Nb and Ni on each other's sites in Ni<sub>4</sub>Nb<sub>2</sub>O<sub>9</sub> [No. 176] (charge: 0) was studied in ML-r2SCAN, where its energy cost of swapping two nearby atoms equals 2.2 eV.

Co and N on each other's sites in NaCl-type cobalt mononitride (charge: 0) was studied in ML-r2SCAN, where its energy cost of swapping two nearby atoms equals 8.5 eV.

Os and Ir on each other's sites in IrOs<sub>3</sub>C<sub>4</sub> [No. 6] (charge: 0) was studied in ML-r2SCAN, where its energy cost of swapping two nearby atoms equals -0.2 eV.

In and Au on each other's sites in Ag<sub>6</sub>Au<sub>5</sub>In [No. 71] (charge: 0) was studied in ML-r2SCAN, where its energy cost of swapping two nearby atoms equals 0.1 eV.

Within ML-r2SCAN, Zr and Zn on each other's sites in Zr<sub>2</sub>Ru<sub>3</sub>Zn [No. 123] (charge: 0) is found to have an energy cost of swapping two nearby atoms of 0.3 eV.

Te and Sc on each other's sites in Ag<sub>2</sub>ScTe<sub>3</sub> [No. 12] (charge: 0) was studied in ML-r2SCAN, where its energy cost of swapping two nearby atoms equals 2.1 eV.

Within ML-r2SCAN, Ru and Zr on each other's sites in ZrFe<sub>4</sub>Ru<sub>3</sub> [No. 123] (charge: 0) is found to have an energy cost of swapping two nearby atoms of 0.2 eV.

Within ML-r2SCAN, Sc and Hf on each other's sites in Hf<sub>2</sub>Sc<sub>3</sub> [No. 43] (charge: 0) is found to have an energy cost of swapping two nearby atoms of 0.3 eV.

Within ML-r2SCAN, Ga and Tl on each other's sites in TlGaF4 [C2/c] (charge: 0) is found to have an energy cost of swapping two nearby atoms of 2.7 eV.

Sn and Pt on each other's sites in BiPtSn [No. 62] (charge: 0) was studied in ML-r2SCAN, where its energy cost of swapping two nearby atoms equals 2.0 eV.

Within ML-r2SCAN, Sn and Sr on each other's sites in Sr<sub>3</sub>Rh<sub>4</sub>Sn<sub>13</sub> [No. 223] (charge: 0) is found to have an energy cost of swapping two nearby atoms of 1.1 eV.

Within ML-r2SCAN, La and Zr on each other's sites in LaZr<sub>2</sub>Si [No. 86] (charge: 0) is found to have an energy cost of swapping two nearby atoms of 1.2 eV.

Within ML-r2SCAN, In and P on each other's sites in In<sub>32</sub>P<sub>31</sub>N [No. 215] (charge: 0) is found to have an energy cost of swapping two nearby atoms of 2.4 eV.

Within ML-r2SCAN, Ba and Ca on each other's sites in Ba<sub>2</sub>CaIrO<sub>6</sub> [No. 12] (charge: 0) is found to have an energy cost of swapping two nearby atoms of 2.8 eV.

Within ML-r2SCAN, As and Cr on each other's sites in Cr3AsO [I4/mcm] (charge: 0) is found to have an energy cost of swapping two nearby atoms of 3.5 eV.

Within ML-r2SCAN, Mn and Mg on each other's sites in MgMn2 [P63/mmc] (charge: 0) is found to have an energy cost of swapping two nearby atoms of 0.7 eV.

Within ML-r2SCAN, Mn and Bi on each other's sites in Y<sub>5</sub>Mn<sub>2</sub>Bi [No. 140] (charge: 0) is found to have an energy cost of swapping two nearby atoms of 1.0 eV.

Within ML-r2SCAN, C and Ta on each other's sites in Ta<sub>2</sub>C<sub>3</sub> [No. 166] (charge: 0) is found to have an energy cost of swapping two nearby atoms of 9.4 eV.

Ni and Ga on each other's sites in ScNi<sub>2</sub>Ga<sub>2</sub> [No. 139] (charge: 0) was studied in ML-r2SCAN, where its energy cost of swapping two nearby atoms equals 0.9 eV.

Within ML-r2SCAN, H and V on each other's sites in (H3O)UVO6 [P21/c] (charge: 0) is found to have an energy cost of swapping two nearby atoms of 3.0 eV.

Within ML-r2SCAN, Zr and Ni on each other's sites in Ti<sub>3</sub>NiZr<sub>2</sub>Mg [No. 227] (charge: 0) is found to have an energy cost of swapping two nearby atoms of 1.5 eV.

Y and P on each other's sites in Y4CPS2 [P2/m] (charge: 0) was studied in ML-r2SCAN, where its energy cost of swapping two nearby atoms equals 7.7 eV.

Within ML-r2SCAN, Ni and Al on each other's sites in Dy3NiAlS7 [C2/c] (charge: 0) is found to have an energy cost of swapping two nearby atoms of 1.2 eV.

Within ML-r2SCAN, Ru and Si on each other's sites in Mg<sub>2</sub>Ru<sub>3</sub>Si [No. 194] (charge: 0) is found to have an energy cost of swapping two nearby atoms of 0.9 eV.

Ge and Zn on each other's sites in Zn<sub>2</sub>Ge<sub>3</sub>O<sub>8</sub> [No. 212] (charge: 0) was studied in ML-r2SCAN, where its energy cost of swapping two nearby atoms equals 2.1 eV.

Within ML-r²SCAN+rVV10, Ge and In on each other's sites in In2GeSe2 [R3m] (charge: 0) is found to have an energy cost of swapping two nearby atoms of 0.8 eV.

Sc and C on each other's sites in Y<sub>2</sub>Sc<sub>5</sub>AgC<sub>2</sub> [No. 221] (charge: 0) was studied in ML-r2SCAN, where its energy cost of swapping two nearby atoms equals 4.9 eV.

Au and Ag on each other's sites in Li<sub>4</sub>Ag<sub>4</sub>Au [No. 139] (charge: 0) was studied in ML-r2SCAN, where its energy cost of swapping two nearby atoms equals 0.0 eV.

Within ML-r2SCAN, Al and Fe on each other's sites in Fe2AlN3 [P3m1] (charge: 0) is found to have an energy cost of swapping two nearby atoms of -0.3 eV.

Mo and Ti on each other's sites in TiMoS2 [P4/mmm] (charge: 0) was studied in ML-r2SCAN, where its energy cost of swapping two nearby atoms equals 0.1 eV.

Ba and Sr on each other's sites in BaSrS<sub>2</sub> [No. 14] (charge: 0) was studied in ML-r²SCAN+rVV10, where its energy cost of swapping two nearby atoms equals 0.1 eV.

Ge and Fe on each other's sites in Fe<sub>5</sub>Ge<sub>2</sub> [No. 72] (charge: 0) was studied in ML-r2SCAN, where its energy cost of swapping two nearby atoms equals 1.4 eV.